Approximate values from a learned model for possibly hypothetical materials

Formula & Space group & Functional & Remark & Result \\
\hline
amorphous Al51La30Hf19 oxide & - & ML-r2SCAN & a learned potential made the glass & DC dielectric constant 15.7 \\
Pt-doped hcp-Co at 700 K & - & ML-r2SCAN & - & intergranular segregation free energy -0.24 eV \\
single-layer SnS in contact with Cu(111) & - & ML-r²SCAN+rVV10 & - & energy per unit area to separate the interface into unrelaxed slabs 1.05 J m-2 \\
amorphous Fe71B15Sc14 & - & ML-r2SCAN & a learned potential made the glass & mass density 6.40 g/cm^3 \\
RuBi$_{12}$O$_{20}$ & I23 & ML-r2SCAN & - & static ε$_{r}$ 45.8 \\
Cu$_{2}$In$_{8}$Se$_{2}$S$_{7}$ (120) & Pmn2$_{1}$ & ML-r2SCAN & - & r²SCAN adsorption energy of H -0.08 eV \\
non-crystalline Ga$_{17}$Se$_{2}$Si$_{60}$Te$_{21}$ & - & ML-r²SCAN+D3 & a learned potential made the glass & estimated band gap (tail states excluded) 1.45 eV \\
HfC in contact with Si(100), with Sn segregation & - & ML-r2SCAN & - & interfacial energy 1.41 J m-2 \\